Machine-learning estimates for real and hypothetical materials (not simulated directly)

Crystal, Theory, Remark, Result
CaAl2 on AlGaAs2(001), ML-r²SCAN with HSE06 band edges, this method failed a lab check, electron barrier height 0.57 eV
"melt-quenched amorphous tantalum-tellurium-sulfur (26 at.% Ta, 53 at.% Te and 21 at.% S)", ML-r²SCAN+rVV10, a learned potential made the glass, formation energy relative to the pure elements -0.42 eV per atom